Estimates for ideal, clean interfaces

surrogate r2SCAN+rVV10 run on P63/mmc Zr3Al3C5(0001) on P3121 IrGe4(10-11) finished: W_sep = 2.1 J/m^2
surrogate r2SCAN+rVV10 run on Pt2Si(112) on a PtF4(110) substrate (remark: this method failed a lab check: work of separation) finished: W_sep = 1.31 J/m^2